# Properties predicted by machine learning (not calculations)

Calculations on Ir4MoSn3 (P4/mmm) with ML-DFT (r2SCAN) yield a bulk modulus of 206 GPa.
Calculations on the (22-1) facet of As4N3NaO6 (P-1) (from the bulk band edges) with ML-hybrid DFT (HSE06) yield an ionization potential of 6.5 eV.
Calculations on SnCo2Te3 (Cmm2) with ML-HSEsol yield an energy of formation of -0.1 eV per atom.
With ML-r²SCAN+rVV10, we obtain for CsLu3Cu2Te6 (C2/m) a shear modulus of 22 GPa.
With ML-r²SCAN+rVV10 with HSE06 band edges, we obtain for scheelite-structured LiYF4(101) covered by Ir(001) an electron barrier of 4.9 eV.
Calculations on the Sr0.5Pb0.5ZrO3–CaSnO3 heterointerface, strained to Sr0.5Ca0.5Hf0.25Sn0.75O3 (001) with an ML model of a dielectric-dependent hybrid + spin-orbit coupling (remark: this method failed a lab check) yield an electron barrier from the first layer into the second of -1.0 eV.
With ML-DFT (PBEsol), we obtain for the (101) facet of Co2W (I4/mcm) a surface energy of 3.3 J/m².
Calculations on B10CoGa2V3 (Imm2) with ML-DFT (r2SCAN) yield a plasma frequency of 3.0 eV.